cubic Co4As6O13 (I-43m, #217) / ML-HSE06 hybrid DFT / electronic contribution to the dielectric constant 3.43
monoclinic Cu2BeSiTeSe3 (Cm, #8), nickel interstitial defect, under the most favorable growth conditions for the defect / ML-r²SCAN with HSE06 band edges (remark: further charges may be stable) / midgap formation energy 1.74 eV
cubic Y5IrPd (Fd-3m, #227) / ML-r2SCAN meta-GGA / shear modulus G 23.0 GPa
Re (10-10) contact to 1L WSi2N4 / ML-r²SCAN+rVV10 / Wad (unrelaxed) 0.52 J/m^2
non-crystalline As2SbSe2 / ML-r²SCAN with HSE06's shift (remark: a learned potential made the glass; this method failed a lab check) / estimated Tauc optical gap 1.07 eV
non-crystalline Ga-N-C (28 at.% N and 24 at.% C, balance Ga, mass density 1.986 g cm⁻³) / ML-r²SCAN+rVV10 (remark: a learned potential made the glass) / energy of formation -0.06 eV atom⁻¹
CoHgZnGaTe4 (I-4) / ML-HSE06 hybrid DFT / estimated bandgap energy 1.33 eV
SrO (100) deposited on PtP2 (100) / ML-r²SCAN+rVV10 with HSE06 band edges / valence band offset (SrO relative to PtP2) -1.76 eV
monoclinic CsTlZnB2O5 (P21/c, #14) / ML-r2SCAN meta-GGA / bulk modulus B0 24.7 GPa
CdSe0.6875S0.3125–Al0.4375In0.5625As heterointerface grown on GaAs0.125Sb0.875(001) / ML-HSE06 + spin-orbit coupling (remark: this method failed a lab check) / valence band offset (CdS0.3125Se0.6875 relative to In0.5625Al0.4375As) -0.80 eV
V2Ga5 on a Si (100) substrate, with segregated La / ML-r²SCAN with HSE06 band edges (remark: this method failed a lab check) / Schottky barrier height for electrons 0.34 eV
SrCd2As2 (P-3m1) / ML-r²SCAN and r²SCAN+rVV10 / static relative permittivity 19.0
rhombohedral BeHgS2 (R3m, #160), (11-20) facet, from the bulk band edges / ML-r2SCAN meta-GGA / ionization potential (IP) 5.76 eV
monoclinic SrSi(PO4)2 (C2/m, #12) / ML-r2SCAN meta-GGA / hole effective mass mp* 2.03 m₀
cubic ZrPdRhIn (F-43m, #216) / ML-r2SCAN meta-GGA / formation energy -0.76 eV atom⁻¹
tetragonal C24H20N4 (I-42m, #121), (102) facet / ML-r²SCAN+rVV10 / surface energy γ 0.13 J/m^2
Nd4Ti6Mo5N14 (P2/c) / ML-r2SCAN meta-GGA / formation energy -1.43 eV atom⁻¹
monoclinic Li3B4O6N (Cc, #9) / ML-r2SCAN meta-GGA (remark: without LO-TO splitting) / highest optical phonon frequency at Γ 1219 cm-1
trigonal Ba3ZnCu3P3O13 (P3221, #154) / ML-HSE06 hybrid DFT / estimated bandgap energy 3.69 eV
monoclinic CuTb(SO4)(OH)3 (C2, #5) / ML-r²SCAN+U (remark: without LO-TO splitting) / highest optical phonon frequency at Γ 3732 cm-1
trigonal MgPtTeO6 (P-31c, #163) / ML-r2SCAN meta-GGA / electron band mass 1.50 m₀
rhombohedral NaHgF3 (R3c, #161) / ML-r2SCAN meta-GGA / electron band mass 0.52 m₀
monoclinic Ca3YBe24WN21 (P21, #4) / ML-r2SCAN meta-GGA / mean linear CTE at 300 K 7.3 ppm/K
Ar (111) deposited on ZnO (10-10) / ML-r²SCAN+rVV10 with HSE06 band edges / valence band offset (Ar relative to ZnO) -4.45 eV
In8SbP7 (F-43m) / ML-r2SCAN meta-GGA / ion-clamped dielectric constant (r²SCAN) 10.7
orthorhombic Mn3Ga2Fe7Si5Ni (P212121, #19) / ML-r2SCAN meta-GGA / estimated bandgap energy 0.00 eV
ScRu on F-terminated diamond(111) / ML-r2SCAN meta-GGA / interface energy per unit area -5.21 J/m^2
tetragonal Ba2LaGa2Sn7Rh2 (P-4m2, #115) / ML-r2SCAN meta-GGA / estimated bandgap energy 0.00 eV
Pd5B2 on a F-terminated diamond (110) substrate / ML-r²SCAN with HSE06 band edges (remark: this method failed a lab check) / Schottky barrier height for electrons 0.82 eV
GaAs0.875P0.125/Al0.75Ga0.25As0.875P0.125 on GaAs(001) / ML-HSE06 + spin-orbit coupling (remark: this method failed a lab check) / conduction band offset (Al0.75Ga0.25As0.875P0.125 relative to GaAs0.875P0.125) 0.10 eV
non-crystalline Te-Ge-Ga (29 at.% Ge and 27 at.% Ga, balance Te) / ML-r²SCAN+rVV10 (remark: a learned potential made the glass) / energy of formation -0.11 eV atom⁻¹
non-crystalline aluminum scandium silicon oxide (Sc/(Al+Sc+Si) = 0.22, Si/(Al+Sc+Si) = 0.17) / ML-r2SCAN meta-GGA (remark: a learned potential made the glass) / ΔEf -3.21 eV atom⁻¹